Estimates for ideal, clean interfaces

formula	method	remark	ideal work of separation [J/m2]
orthorhombic CrB₄(001) on an orthorhombic AlInN₂(010) [wurtzite (10-10)] substrate	ML-estimated r2SCAN+rVV10	this method failed a lab check: work of separation	2.43
AgMg(110) on TaN-ended TaN(10−11) (tungsten carbide structure)	ML-estimated r2SCAN+rVV10	this method has passed no lab check, and failed one on pairs that react	2.39
cubic VN(100) on a cubic RuAl(100) substrate	ML-estimated r2SCAN+rVV10	-	5.37
hexagonal YSi₂(10-10) on a hexagonal Hf(0001) substrate	ML-estimated r2SCAN+rVV10	-	3.71
cubic ErAs(100) on a hexagonal Cd(10-10) substrate	ML-estimated r2SCAN+rVV10	-	1.04
trigonal BeF₂(10-10) on a rhombohedral InF₃(0001) substrate	ML-estimated r2SCAN+rVV10	-	1.11
TaN(11-20) (P-6m2) on a tetragonal MgF₂(100) substrate	ML-estimated r2SCAN+rVV10	this method failed a lab check: work of separation	0.73
P42/mnm ZnF2(101) on P21212 As2SO6(001)	ML-estimated r2SCAN+rVV10	-	0.56